Surrogate-model predictions

Si [Fd-3m], 0 state of Ag(i), diamond-cubic / ML-predicted HSE06 / migration barrier: 0.41 eV
polar orthorhombic HfO2, In on the Hf site paired with a Hf vacancy in the -5 charge state / ML-r2SCAN / hopping barrier for long-range diffusion: 2.34 eV
BN [P63/mmc], interstitial Au atom in the 0 charge state, hexagonal / ML-HSE06 / migration energy: 0.27 eV
TiN [Fm-3m], Sb(Ti) diffusing via V(Ti), rock-salt / ML-predicted r2SCAN / diffusion barrier: 3.75 eV
Sc2O3 [Ia-3], B migration by the interstitial mechanism, bixbyite, charge -1 / surrogate r2SCAN / long-range migration barrier: 2 eV
La2O3 [P-3m1], As_O–V_O complex in the -1 charge state, hexagonal / estimated r2SCAN / migration energy: 2.77 eV
BAs, interstitial Ca atom in charge state +2, zinc-blende / ML-r2SCAN / hopping barrier for long-range diffusion: 1.87 eV
GaN, Zr in interstitial configuration in the +4 charge state, wurtzite / ML-r2SCAN / rate-limiting migration barrier: 1.76 eV